Surrogate-model predictions (not simulated directly):

ML MoTe₂ covered by a-Ga₀.₅Si₀.₅O₁.₂₇N₀.₃₂ / ML-r²SCAN with hybrid band edges (remark: a learned potential made the glass; this method failed a lab check) / conduction-edge offset (Ga₀.₅Si₀.₅O₁.₂₇N₀.₃₂ minus MoTe₂) 0.60 eV
Sr₁₅Ti₃MnN₁₅ (P1̄), strontium vacancy, in the growth that favours it most / ML-r²SCAN with HSE06 band edges (remark: further charges may be stable) / defect formation energy with EF halfway between the VBM and CBM 2.07 eV
Cu₂PS₅ (P1) / ML-r²SCAN+rVV10 / predicted band gap 0.00 eV
ML ZrSe₂ on a Ni (111) electrode / ML-r²SCAN+rVV10 with HSE06 band edges (remark: this method failed a lab check) / electron Schottky barrier 0.30 eV
BeCN₂ (I4̄m2), interstitial tin / an ML model of the study of a defect (r²SCAN, against HSE06's band edges) (remark: further charges may be stable) / ΔHf of the defect at EF = E_VBM + Eg/2 in its most favorable growth limit 6.65 eV
DyCrO₄ (I4₁/amd), (101) surface / ML-DFT-r2SCAN / vacuum work function 4.23 eV
KIrTe₃ (P2₁/m) / ML-DFT-PBEsol / ρ(300 K) 114 μΩ-cm
Ti₆SCl₁₄O (P3), (112̄0) surface / ML-r²SCAN+rVV10 / IP 5.86 eV
amorphous Y45Al26Si15Ta14 oxide / ML-DFT-r2SCAN (remark: a learned potential made the glass) / energy of formation (E_form) -3.39 eV/atom
Cs₂W₂O₇ (P2₁/c) / ML-DFT-HSE06 / predicted band gap 4.00 eV
C5H7Br3N2 (P21/c), (11-1) surface / ML-DFT-r2SCAN / specific surface energy 0.08 J/m²
SrGeO₄H₂ (I4̄2d), fluorine substituting for oxygen, in the growth that favours it most / ML-r²SCAN with HSE06 band edges (remark: further charges may be stable) / defect formation energy with EF halfway between the VBM and CBM 1.02 eV